Machine-learning estimates, not calculations

With surrogate DFT-HSE06, we obtain for the Mg_Mo–Mnᵢ complex in 2H-MoS₂ (#194) a binding energy of the complex for EF = Ev + Eg/2 (> 0 is attractive) of 2.51 eV.

With ML-predicted DFT-HSE06, we obtain for the Feᵢ–Niᵢ complex in w-AlN a binding energy of the complex for neutral defects (> 0 is attractive) of 0.47 eV.

With surrogate DFT-HSE06, we obtain for the C_Sn–Hf_Sn complex in α-SnO (#129) a binding energy of the complex for C_Sn× + Hf_Sn× ⇌ (C_Sn-Hf_Sn)× (> 0 is attractive) of 0.27 eV.

With ML-estimated DFT-HSE06, we obtain for Li on W's site next to Nb on W's site in 2H-WSe2 (P63/mmc) (remark: shallow levels aren't counted) a (-1/0) level relative to the valence band maximum of 0.43 eV.